Machine-learning estimates (not first-principles results).

With ML-HSE06 with spin–orbit coupling, we obtain for the InGaAs (In fraction 0.875)/CdSTe (Te fraction 0.3125) heterojunction (substrate: GaAs(001)) (remark: this method failed a lab check) a valence band offset (In0.875Ga0.125As relative to CdS0.6875Te0.3125) of 0.58 eV.
Calculations on In0.625Al0.1875Ga0.1875As/Al0.75Ga0.25Sb on InP(001) with ML-HSE06 with spin–orbit coupling (remark: this method failed a lab check) yield a valence band offset (In0.625Al0.1875Ga0.1875As relative to Al0.75Ga0.25Sb) of -0.65 eV.
With ML-HSE06 with spin–orbit coupling, we obtain for the GeSn (Sn fraction 0.125)/SiGe (Ge fraction 0.4375) heterojunction (substrate: Ge(110)) (remark: this method failed a lab check) a valence band offset (Ge0.875Sn0.125 relative to Si0.5625Ge0.4375) of 0.62 eV.
With ML-HSE06 with spin–orbit coupling, we obtain for the ZnCdSe (Zn fraction 0.4375)/Al0.0625Ga0.9375As0.4375Sb0.5625 heterojunction (substrate: InP(001)) (remark: this method failed a lab check) a valence band offset (Zn0.4375Cd0.5625Se relative to Al0.0625Ga0.9375As0.4375Sb0.5625) of -1.29 eV.
With ML-HSE06 with spin–orbit coupling, we obtain for In0.875Al0.125P/In0.1875Al0.8125As0.5Sb0.5 on InP(001) (remark: this method failed a lab check) a valence band offset (In0.875Al0.125P relative to In0.1875Al0.8125As0.5Sb0.5) of -0.61 eV.
With ML-HSE06 with spin–orbit coupling, we obtain for the HgMgSe (Hg fraction 0.5625)/Hg0.3125Zn0.3125Mg0.375Se heterojunction (substrate: InP(110)) (remark: this method failed a lab check) a valence band offset (Hg0.5625Mg0.4375Se relative to Hg0.3125Zn0.3125Mg0.375Se) of 0.20 eV.
Calculations on the AlAsSb (Sb fraction 0.9375)/InGaP (In fraction 0.9375) heterojunction (substrate: GaAs(110)) with ML-HSE06 with spin–orbit coupling (remark: this method failed a lab check) yield a valence band offset (AlAs0.0625Sb0.9375 relative to In0.9375Ga0.0625P) of 0.95 eV.
Calculations on the InGaAs (In fraction 0.3125)/In0.1875Al0.8125As0.5625Sb0.4375 heterojunction (substrate: InP(001)) with ML-HSE06 with spin–orbit coupling (remark: this method failed a lab check) yield a valence band offset (In0.3125Ga0.6875As relative to In0.1875Al0.8125As0.5625Sb0.4375) of 0.02 eV.
Calculations on the AlGaSb (Al fraction 0.8125)/HgMgSe (Hg fraction 0.3125) heterojunction (substrate: AlAs0.375Sb0.625(110)) with ML-HSE06 with spin–orbit coupling (remark: this method failed a lab check) yield a valence band offset (Al0.8125Ga0.1875Sb relative to Hg0.3125Mg0.6875Se) of 1.65 eV.
With ML-HSE06 with spin–orbit coupling, we obtain for the InGaP (In fraction 0.8125)/MgSSe (Se fraction 0.6875) heterojunction (substrate: InP(001)) (remark: this method failed a lab check) a valence band offset (In0.8125Ga0.1875P relative to MgS0.3125Se0.6875) of 1.47 eV.
Calculations on the AlAsSb (Sb fraction 0.6875)/InP heterojunction (substrate: InP(110)) with ML-HSE06 with spin–orbit coupling (remark: this method failed a lab check) yield a valence band offset (AlAs0.3125Sb0.6875 relative to InP) of 0.69 eV.
With ML-HSE06 with spin–orbit coupling, we obtain for In0.3125Al0.6875N/In0.125Al0.875N on GaN(10−10) (remark: this method failed a lab check) a valence band offset (In0.3125Al0.6875N relative to In0.125Al0.875N) of 0.31 eV.
Calculations on the Al0.4375Ga0.5625As0.375P0.625/In0.375Al0.3125Ga0.3125P heterojunction (substrate: GaAs(110)) with ML-HSE06 with spin–orbit coupling (remark: this method failed a lab check) yield a valence band offset (Al0.4375Ga0.5625As0.375P0.625 relative to In0.375Al0.3125Ga0.3125P) of 0.20 eV.
With ML-HSE06 with spin–orbit coupling, we obtain for the InAlP (In fraction 0.8125)/In0.125Al0.75Ga0.125As0.5625Sb0.4375 heterojunction (substrate: GaSb(110)) (remark: this method failed a lab check) a valence band offset (In0.8125Al0.1875P relative to In0.125Al0.75Ga0.125As0.5625Sb0.4375) of -0.41 eV.
Calculations on the In0.5Ga0.5As0.9375P0.0625/In0.8125Al0.1875As0.9375P0.0625 heterojunction (substrate: Zn0.625Cd0.375Se(001)) with ML-HSE06 with spin–orbit coupling (remark: this method failed a lab check) yield a valence band offset (In0.5Ga0.5As0.9375P0.0625 relative to In0.8125Al0.1875As0.9375P0.0625) of -0.01 eV.
With ML-HSE06 with spin–orbit coupling, we obtain for Si0.03125Ge0.96875/Hg0.125Zn0.875S0.0625Se0.9375 on GaAs(001) (remark: this method failed a lab check) a valence band offset (Si0.03125Ge0.96875 relative to Hg0.125Zn0.875S0.0625Se0.9375) of 1.27 eV.
With ML-HSE06 with spin–orbit coupling, we obtain for the CdZnO (Cd fraction 0.125)/In0.1875Al0.0625Ga0.75N heterojunction (substrate: GaN(10−10)) (remark: this method failed a lab check) a valence band offset (Cd0.125Zn0.875O relative to In0.1875Al0.0625Ga0.75N) of 0.00 eV.
Calculations on the InGaAs (In fraction 0.4375)/InP heterojunction (substrate: AlP0.4375Sb0.5625(001)) with ML-HSE06 with spin–orbit coupling (remark: this method failed a lab check) yield a valence band offset (In0.4375Ga0.5625As relative to InP) of 0.44 eV.
Calculations on In0.4375Al0.5625As/In0.9375Al0.0625As on InP(001) with ML-HSE06 with spin–orbit coupling (remark: this method failed a lab check) yield a valence band offset (In0.4375Al0.5625As relative to In0.9375Al0.0625As) of -0.38 eV.
Calculations on the Al0.4375Ga0.5625As0.75P0.25/Ge heterojunction (substrate: ZnS0.875Se0.125(001)) with ML-HSE06 with spin–orbit coupling (remark: this method failed a lab check) yield a valence band offset (Al0.4375Ga0.5625As0.75P0.25 relative to Ge) of -1.09 eV.
Calculations on the Al0.9375Ga0.0625As0.625Sb0.375/InP heterojunction (substrate: GaSb(001)) with ML-HSE06 with spin–orbit coupling (remark: this method failed a lab check) yield a valence band offset (Al0.9375Ga0.0625As0.625Sb0.375 relative to InP) of 0.31 eV.
Calculations on the InGaAs (In fraction 0.6875)/In0.8125Al0.1875As0.6875Sb0.3125 heterojunction (substrate: InAs(001)) with ML-HSE06 with spin–orbit coupling (remark: this method failed a lab check) yield a valence band offset (In0.6875Ga0.3125As relative to In0.8125Al0.1875As0.6875Sb0.3125) of -0.13 eV.
Calculations on the AlInSb (Al fraction 0.0625)/AlAsSb (Sb fraction 0.8125) heterojunction (substrate: Al0.0625Ga0.9375Sb(001)) with ML-HSE06 with spin–orbit coupling (remark: this method failed a lab check) yield a valence band offset (Al0.0625In0.9375Sb relative to AlAs0.1875Sb0.8125) of 0.77 eV.
With ML-HSE06 with spin–orbit coupling, we obtain for the GaAsP (P fraction 0.125)/In0.5625Ga0.4375P0.5625Sb0.4375 heterojunction (substrate: GaAs0.625Sb0.375(001)) (remark: this method failed a lab check) a valence band offset (GaAs0.875P0.125 relative to In0.5625Ga0.4375P0.5625Sb0.4375) of -0.25 eV.
Calculations on the InGaAs (In fraction 0.0625)/In0.3125Al0.6875As0.6875P0.3125 heterojunction (substrate: InP(110)) with ML-HSE06 with spin–orbit coupling (remark: this method failed a lab check) yield a valence band offset (In0.0625Ga0.9375As relative to In0.3125Al0.6875As0.6875P0.3125) of 0.48 eV.
Calculations on the In0.6875Ga0.3125As0.6875Sb0.3125/InAlSb (In fraction 0.1875) heterojunction (substrate: InP(001)) with ML-HSE06 with spin–orbit coupling (remark: this method failed a lab check) yield a valence band offset (In0.6875Ga0.3125As0.6875Sb0.3125 relative to In0.1875Al0.8125Sb) of -0.12 eV.
Calculations on In0.0625Al0.9375Sb/In0.75Al0.25As0.125P0.875 on InP(001) with ML-HSE06 with spin–orbit coupling (remark: this method failed a lab check) yield a valence band offset (In0.0625Al0.9375Sb relative to In0.75Al0.25As0.125P0.875) of 0.97 eV.
Calculations on the InPSb (Sb fraction 0.3125)/Al0.6875Ga0.3125As0.6875P0.3125 heterojunction (substrate: GaAs(110)) with ML-HSE06 with spin–orbit coupling (remark: this method failed a lab check) yield a valence band offset (InP0.6875Sb0.3125 relative to Al0.6875Ga0.3125As0.6875P0.3125) of 1.09 eV.
Calculations on Ge/InSb on GaAs0.875P0.125(001) with ML-HSE06 with spin–orbit coupling (remark: this method failed a lab check) yield a valence band offset (Ge relative to InSb) of -0.80 eV.
With ML-HSE06 with spin–orbit coupling, we obtain for the Hg0.3125Cd0.4375Mg0.25S/InAlAs (In fraction 0.0625) heterojunction (substrate: In0.25Ga0.75As(110)) (remark: this method failed a lab check) a valence band offset (Hg0.3125Cd0.4375Mg0.25S relative to In0.0625Al0.9375As) of -0.95 eV.
Calculations on In0.3125Ga0.6875As0.75Sb0.25/InAs0.1875P0.75Sb0.0625 on GaSb(001) with ML-HSE06 with spin–orbit coupling (remark: this method failed a lab check) yield a valence band offset (In0.3125Ga0.6875As0.75Sb0.25 relative to InAs0.1875P0.75Sb0.0625) of 0.44 eV.
Calculations on the Ge/In0.1875Al0.4375Ga0.375P heterojunction (substrate: GaAs(110)) with ML-HSE06 with spin–orbit coupling (remark: this method failed a lab check) yield a valence band offset (Ge relative to In0.1875Al0.4375Ga0.375P) of 1.25 eV.